chalcopyrite AgInTe2, Mg on the In site / ML-hybrid DFT (HSE06) (remark: further charges may be stable) / transition level above valence band (0/-1) 0.05 eV
HfSiO4 in No. 141, Sn on the Hf site / ML-hybrid DFT (HSE06) (remark: further charges may be stable) / transition level above valence band (0/-1) 4.66 eV
WS2 in R3m, Ta on W's site / ML-hybrid DFT (HSE06) (remark: further charges may be stable) / transition level above valence band (0/-1) 0.08 eV
Ag3NbSe2S2 in No. 35, interstitial H atom / ML-r²SCAN+rVV10 with HSE06 band edges (remark: further charges may be stable) / transition level above valence band (0/-1) 1.46 eV
Tl2SiS3 in No. 2, Cl on the S site / ML-r²SCAN+rVV10 with HSE06 band edges (remark: further charges may be stable) / transition level above valence band (0/-1) 2.18 eV
K2TiO3 in No. 63, Al on the Ti site / ML-DD-RSH-CAM (remark: further charges may be stable) / transition level above valence band (0/-1) 3.01 eV
Ge2SiS6 in No. 15, Si antisite on the S site / ML-hybrid DFT (HSE06) (remark: further charges may be stable) / transition level above valence band (0/-1) 1.98 eV
SiS2 in No. 14, Zn on the Si site / ML-hybrid DFT (HSE06) (remark: further charges may be stable) / transition level above valence band (0/-1) 1.37 eV